Surrogate-model predictions

compound; case; method; remark; transition level below conduction band (-1/-2) [eV]
corundum (aluminum oxide); Cu-As pair (Cu_i–As_Al); ML-hybrid DFT (HSE06); shallow levels aren't counted; 0.73